Machine-learning estimates, not calculations

4H-SiC, N at a site normally held by Si directly beside one As atom in place of a host Si atom / ML-predicted HSE06 / binding energy in the neutral charge state 1.46 eV
alpha-Al2O3, Ca_Al-P_Al complex / ML-HSE06 / binding energy in the neutral charge state 4.28 eV
wurtzite GaN, Ca_Ga-Sc_Ga pair / ML-predicted HSE06 (remark: shallow levels aren't counted) / transition level below conduction band (0/-1) 2.68 eV
zinc-blende GaSb, Cd on Ga moving with a neighbouring V_Ga carrying total charge -4 / ML-predicted HSE06 / long-range migration barrier 2.09 eV
ceria (CeO2) (Fm-3m), complex of the Li_Ce substitutional defect and a single C atom replacing O at nearest-neighbour separation / ML-HSE06 / binding energy associated with C_O(+6) + Li_Ce(-3) → C_O–Li_Ce(+3) 4.47 eV
zinc-blende InP, S on the P sublattice and the C interstitial on neighbouring sites / ML-predicted HSE06 / charge-neutral pair binding energy 0.79 eV
Ga2O3 (C2/m), interstitial N diffusion, β-phase, charge -1 / ML-predicted HSE06 / migration barrier 1.46 eV
zinc-blende ZnTe, S substituting for Te and P on the Zn sublattice on neighbouring sites / estimated HSE06 / neutral binding energy 0.43 eV
rutile SnO2 (P42/mnm), Sn atom occupying an O site next to a Mn_i interstitial / ML-predicted HSE06 (remark: shallow levels aren't counted) / +8/+7 level below the conduction band minimum 2.66 eV
HfZrO4 (Pc), La atom occupying a Zr site beside As on the Hf site, an ordered alloy / estimated HSE06 / neutral complex dissociation energy 3.61 eV
InGaAs2 (P-4m2), H atom at an interstitial site, q = -1, ordered zinc-blende / ML-predicted r2SCAN / hopping barrier for long-range diffusion 0.79 eV
orthorhombic Si2N2O, Be replacing a Si atom paired with a Mo_Si substitution / surrogate HSE06 (remark: shallow levels aren't counted) / position of the 0/-1 level above the VBM 2.51 eV
HfO2, Fe on Hf moving with a neighbouring V_Hf [-3], monoclinic / ML-HSE06 / hopping barrier for long-range diffusion 3.08 eV
monoclinic ZrO2 (P21/c), Ca-on-Zr substitution directly beside an empty Zr lattice site / ML-HSE06 / Fermi-level-dependent binding energy at the host's own trapped hole's level 1.23 eV
hafnon, HfSiO4, Na occupying one Hf site with a vacancy on the O sublattice as its nearest neighbour / ML-estimated HSE06 / binding energy when E_F lies at the conduction band's bottom -2.04 eV
wurtzite BeO (P63mc), Ca_Be-Mo_Be pair / estimated HSE06 / complex binding energy, Ca_Be(-2) + Mo_Be(-2) → Ca_Be–Mo_Be(-4) 0.54 eV